Surrogate-model predictions

| Formula | Method | Remark | Work of separation [J/m2] |
|---|---|---|---|
| film of orthorhombic Pd3B(001) on tetragonal Pd4S(110) | ML-predicted r2SCAN+rVV10 | - | 3.2 |
| film of cubic PdCu3(100) on orthorhombic HfSi2(001) | ML-predicted r2SCAN+rVV10 | - | 3.4 |
| Fm-3m Au(100) on Pmmn Cu3Sn(001) | ML-predicted r2SCAN+rVV10 | - | 2.15 |
| film of hexagonal PdTe(10-10) on cubic FeNi3(111) | ML-predicted r2SCAN+rVV10 | - | 2.28 |
| film of cubic Ir(100) on orthorhombic perovskite NaMgF3(101) | ML-predicted r2SCAN+rVV10 | this method failed a lab check: work of separation | 0.72 |
| film of fcc Cu(110) on cubic AgCl(110) | ML-predicted r2SCAN+rVV10 | this method failed a lab check: work of separation | 1.74 |
| P4/nmm ZrS(001) on Pnnm PtGe2(010) | ML-predicted r2SCAN+rVV10 | - | 1.25 |
| Pd(001) bonded to B-ended VB2(0001) | ML-predicted r2SCAN+rVV10 | this method has passed no lab check, and failed one on pairs that react | 4.35 |
| film of rhombohedral Sr2NI(10-11) on rhombohedral Al2O3(11-23) | ML-predicted r2SCAN+rVV10 | - | 1.01 |
| Fe(110) on NaTaO3(001) (orthorhombic perovskite structure) | ML-predicted r2SCAN+rVV10 | this method failed a lab check: a work of adhesion's change between two substrates | 1.45 |
| film of rhombohedral Ca2PI(10-14) on tetragonal ThOTe(001) | ML-predicted r2SCAN+rVV10 | - | 0.31 |
| R-3m RbLuS2(0001) on P4/nmm LaOF(001) | ML-predicted r2SCAN+rVV10 | - | 0.23 |
| film of hexagonal PtSb(10-10) on kesterite-type Cu2ZnGeTe4(001) | ML-predicted r2SCAN+rVV10 | this method failed a lab check: work of separation | 0.83 |
| CoAl(110) on Y-ended YB2(0001) (aluminium diboride structure) | ML-predicted r2SCAN+rVV10 | this method has passed no lab check, and failed one on pairs that react | 3.12 |
| film of tetragonal TaO2(110) on cubic NdSe(100) | ML-predicted r2SCAN+rVV10 | - | 1.58 |
| film of orthorhombic Nb3B4(001) on trigonal Ni2In3(0001) | ML-predicted r2SCAN+rVV10 | - | 2.93 |
| film of orthorhombic Gd3NbO7(010) on rhombohedral RbSmO2(10-14) | ML-predicted r2SCAN+rVV10 | - | 1.1 |
| film of hexagonal AgCoO2(0001) on orthorhombic ScAlO3(110) | ML-predicted r2SCAN+rVV10 | - | 1.46 |
| film of cubic ZrB12(100) on monoclinic TaSb2(10-1) | ML-predicted r2SCAN+rVV10 | - | 1.45 |
| film of pyrite-type PdAs2(100) on cubic InAs(100) | ML-predicted r2SCAN+rVV10 | this method failed a lab check: work of separation | 1.36 |
| film of tetragonal TiH2(101) on monoclinic Ta2O5(100) | ML-predicted r2SCAN+rVV10 | this method failed a lab check: work of separation | 1.61 |
| film of tetragonal SrGa4(103) on face-centered cubic Al(110) | ML-predicted r2SCAN+rVV10 | - | 1.34 |
| P-6m2 LiPd(10-11) on Fd-3m PrPt2(110) | ML-predicted r2SCAN+rVV10 | - | 2.55 |
| W(110) bonded to O-ended PdCoO2(0001) | ML-predicted r2SCAN+rVV10 | this method has passed no lab check, and failed one on pairs that react | 4.35 |